Estimated by a model fitted to DFT

Task: estimate the ML-r2SCAN+rVV10 result for rhombohedral PdCoO2(01-15) grown on cubic GaSb(111)A (remark: this method failed a lab check: work of separation).
Answer: work of separation 2.14 J m-2

Task: estimate the ML-r2SCAN+rVV10 result for the Si2N2O(110)–Pt(111) interface (remark: this method failed its lab check).
Answer: work of separation 1.93 J m-2